Estimated by a model fitted to DFT

With surrogate r2SCAN+rVV10, we obtain for a film of rutile-type RuO₂(100) on face-centered cubic Pt(100) a work of separation per unit area of 2.1 J/m².
Calculations on I4/mcm Pt3Ge(101) on P-3m1 HfS2(0001) with surrogate r2SCAN+rVV10 (remark: this method failed a lab check: work of separation) yield a work of separation per unit area of 0.73 J/m².